Formula	Space group	System	Functional	Remark	Result
Ba(110) on N-ended TaN(10−12) (tungsten carbide structure)	-	-	ML-r²SCAN+rVV10	this method failed a lab check	interfacial work of separation 2.0 J/m2
amorphous Al0.7Sn0.3O1.2N0.3 on Si	-	-	ML-r²SCAN with hybrid band edges, after melting in r²SCAN	this method failed a lab check	band offset CBM(Al0.7Sn0.3O1.2N0.3) − CBM(Si) -0.1 eV
Rb5K4Hf2Sb4I5	C2/m	-	ML-rev-vdW-DF2	-	predicted band gap 0.9 eV
cubic TiNiSn(110) with a perovskite YScO3(100) overlayer	-	-	ML-r²SCAN+rVV10 with HSE06 band edges	-	band offset VBM(YScO3) − VBM(TiNiSn) -3.5 eV
Fm-3m Xe(100) on F-43m GaAs(110)	-	-	ML-r²SCAN+rVV10 with HSE06 band edges	-	band offset VBM(Xe) − VBM(GaAs) -3.0 eV
monolayer BiOBr on Sb(0001)	-	-	ML-r²SCAN+rVV10 with HSE06 band edges	this method failed a lab check	n-type SBH -0.2 eV
Li6Mg2NiF15	P1	-	ML-DFT-r2SCAN	-	heat of formation -2.9 eV per atom
Al0.0625Ga0.9375Sb/Hg0.25Cd0.75Te on In0.375Ga0.625Sb(001)	-	-	ML-HSE06 + SOC	this method failed a lab check	band offset VBM(Al0.0625Ga0.9375Sb) − VBM(Hg0.25Cd0.75Te) 0.5 eV
bilayer Bi2TeSe2	-	-	ML-r²SCAN+rVV10	this method failed a lab check	work of adhesion 0.29 J/m2
Al3Sc(111)/YTaO4(−111) (M′-fergusonite structure) stack	-	-	ML-r²SCAN+rVV10	this method failed a lab check	interfacial work of separation 1.0 J/m2
Mg2Zr2N	Pmma	-	ML-DFT-HSE06	-	predicted band gap 0.0 eV
Ge/MgS0.8125Se0.1875 on GaAs(001)	-	-	ML-HSE06 + SOC	this method failed a lab check	band offset CBM(MgS0.8125Se0.1875) − CBM(Ge) 0.4 eV
L10 MnPt(110) on fcc Cu(111)	-	-	ML-r²SCAN+rVV10	this method failed a lab check	interfacial work of separation 3.4 J/m2
In0.3125Al0.3125Ga0.375N–Zn0.6875Mg0.3125O heterointerface, (0001) orientation, at the in-plane lattice constant of GaN	-	-	ML-HSE06 + SOC	this method failed a lab check	band offset CBM(Mg0.3125Zn0.6875O) − CBM(In0.3125Al0.3125Ga0.375N) 0.5 eV
SrCuAu2	R-3m	-	ML-DFT-r2SCAN	-	bulk elastic modulus 68 GPa
(100)-oriented BaO2V2 surface	P2_1/m	-	ML-r²SCAN+rVV10	-	workfunction 2.1 eV
Bi2MoO6	C2/c	-	ML-PBEsol+U	without LO-TO splitting	maximum zone-center phonon frequency (no LO-TO splitting) 884 cm-1
Sr2Hf3Cu2O9	P21/m	Sr migration by the vacancy mechanism, charge: 2, path: the easiest	ML-HSE06 on a learned potential's paths	-	migration barrier Em 1.8 eV
Ag(100)–1L Bi2Te3 interface	-	-	ML-r²SCAN+rVV10 with HSE06 band edges	this method failed a lab check	n-type SBH -0.8 eV
monoclinic Bi2Se3O10(100) with a rhombohedral Fe2O3(10-11) overlayer	-	-	ML-r²SCAN+rVV10 with HSE06 band edges	-	band offset VBM(Fe2O3) − VBM(Bi2Se3O10) 1.2 eV
CsCa4(AsO4)3	P6_3	-	an ML model of an optimally tuned hybrid with spin-orbit coupling	-	predicted band gap 7.3 eV
amorphous SiO2-GeO2-SrO (molar ratio 62:26:12)	-	-	ML-DFT-r2SCAN	a learned potential made the glass	dielectric constant κ (static) 5.7
Be on InAs(001)	-	-	ML-DFT-r2SCAN	-	interfacial energy per unit area (γ_int) 1.5 J/m2
MgAl6SnAs8	P-42_1m	-	ML-DFT-HSE06	-	predicted band gap 1.8 eV